Machine-learning estimates, not calculations

compound	symmetry	case	theory	remark	result
bixbyite In2O3	Ia-3, #206	Na interstitial paired with W at the In position	ML-predicted HSE06	shallow levels aren't counted	transition level ε(+3/+4) measured from the VBM 2.23 eV
HfO2	Pca21, #29	W at the Hf position paired with Sn at the Hf position	estimated HSE06	shallow levels aren't counted	transition level ε(-6/-5) measured from the VBM 5.62 eV
alpha-quartz SiO2	-	Fe at the Si position paired with Al at the Si position	ML-HSE06	shallow levels aren't counted	transition level ε(-2/-1) measured from the VBM 3.65 eV
Si	-	substitutional Se paired with substitutional Ga	ML-estimated HSE06	shallow levels aren't counted	transition level ε(0/+1) measured from the VBM 0.97 eV
sapphire (Al2O3)	-	Cl at the O position paired with As at the O position	ML-HSE06	shallow levels aren't counted	transition level ε(-2/0) measured from the VBM 7.9 eV
rutile GeO2	-	Fe interstitial paired with C at the O position	ML-estimated HSE06	shallow levels aren't counted	transition level ε(0/+1) measured from the VBM 2.21 eV
monoclinic ZrO2	P21/c	Nb on Zr's site next to Ni on Zr's site	estimated HSE06	shallow levels aren't counted	transition level ε(-1/0) measured from the VBM 1.46 eV
hafnon (HfSiO4)	-	Re at the Si position paired with Na at the Hf position	ML-HSE06	shallow levels aren't counted	transition level ε(-3/-2) measured from the VBM 5.38 eV
GaN	-	Zr at the Ga position paired with As at the N position	surrogate HSE06	shallow levels aren't counted	transition level ε(+1/+2) measured from the VBM 0.03 eV
C-type Sc2O3	-	Ti at the Sc position paired with Mg at the Sc position	ML-predicted HSE06	shallow levels aren't counted	transition level ε(0/+1) measured from the VBM 0.49 eV
hexagonal La2O3	P-3m1, #164	N interstitial paired with the Co interstitial	ML-HSE06	shallow levels aren't counted	transition level ε(+1/+2) measured from the VBM 2.39 eV
HfZrO4	Pc	In on Hf's site next to a vacancy of Hf, an ordered alloy	ML-predicted HSE06	shallow levels aren't counted	transition level ε(-2/-1) measured from the VBM 1.85 eV
cubic diamond (C)	-	Na interstitial paired with substitutional S	ML-predicted HSE06	shallow levels aren't counted	transition level ε(-1/0) measured from the VBM 4.83 eV
Ge	-	substitutional Pd paired with substitutional B	estimated HSE06	shallow levels aren't counted	transition level ε(-2/-1) measured from the VBM 0.7 eV
MgO	Fm-3m	K on Mg's site next to interstitial Co	estimated HSE06	shallow levels aren't counted	transition level ε(0/+1) measured from the VBM 3.46 eV
beta-Si3N4	-	vacancy on the N sublattice paired with Lu at the Si position	ML-estimated HSE06	shallow levels aren't counted	transition level ε(-3/-2) measured from the VBM 5.71 eV